# Predictions of a model fitted to DFT for possibly hypothetical materials (not calculations)

ML-HSE06 with spin–orbit coupling run on ZnSe0.6875S0.3125/Al0.875Ga0.125P0.5625Sb0.4375 heterojunction on In0.9375Ga0.0625P(001) (remark: this method failed a lab check) finished: conduction band offset of the second layer with respect to the first layer = 0.17 eV
ML-HSE06 with spin–orbit coupling run on InSb0.1875P0.8125/MgTe0.5Se0.5 heterojunction on InP(001) (remark: this method failed a lab check) finished: conduction band offset of the second layer with respect to the first layer = 1.03 eV
ML-HSE06 with spin–orbit coupling run on In0.125Ga0.875P0.9375Sb0.0625/Ge heterojunction on Ge(110) (remark: this method failed a lab check) finished: conduction band offset of the second layer with respect to the first layer = -0.24 eV
ML-HSE06 with spin–orbit coupling run on Al0.1875Ga0.8125N/In0.1875Al0.8125N on In0.375Ga0.625N(0001) (remark: this method failed a lab check) finished: conduction band offset of the second layer with respect to the first layer = 0.26 eV
ML-HSE06 with spin–orbit coupling run on ZnTe0.1875Se0.8125/Ga0.0625Al0.9375As heterojunction on GaAs(001) (remark: this method failed a lab check) finished: conduction band offset of the second layer with respect to the first layer = 0.12 eV
ML-HSE06 with spin–orbit coupling run on GaSb0.8125As0.1875/Al0.5Ga0.5As0.5P0.5 heterojunction on GaAs(001) (remark: this method failed a lab check) finished: conduction band offset of the second layer with respect to the first layer = -0.06 eV
ML-HSE06 with spin–orbit coupling run on In0.125Al0.6875Ga0.1875P0.625Sb0.375/GaP0.8125As0.1875 heterojunction on Zn0.875Mg0.125S(110) (remark: this method failed a lab check) finished: conduction band offset of the second layer with respect to the first layer = 0.68 eV
ML-HSE06 with spin–orbit coupling run on Ge/Ge0.40625Si0.59375 heterojunction on GaAs(001) (remark: this method failed a lab check) finished: conduction band offset of the second layer with respect to the first layer = -0.36 eV
ML-HSE06 with spin–orbit coupling run on MgTe0.125S0.875/MgSe heterojunction on ZnTe(001) (remark: this method failed a lab check) finished: conduction band offset of the second layer with respect to the first layer = -0.11 eV
ML-HSE06 with spin–orbit coupling run on In0.25Al0.75P/GaAs0.0625P0.9375 on GaAs(110) (remark: this method failed a lab check) finished: conduction band offset of the second layer with respect to the first layer = 0.11 eV
ML-HSE06 with spin–orbit coupling run on Cd0.6875Zn0.3125Se/Al0.9375In0.0625As heterojunction on InP(001) (remark: this method failed a lab check) finished: conduction band offset of the second layer with respect to the first layer = 0.68 eV
ML-HSE06 with spin–orbit coupling run on Al0.3125Ga0.6875As0.5P0.5/Sn0.0625Ge0.9375 heterojunction on GaAs(001) (remark: this method failed a lab check) finished: conduction band offset of the second layer with respect to the first layer = -0.21 eV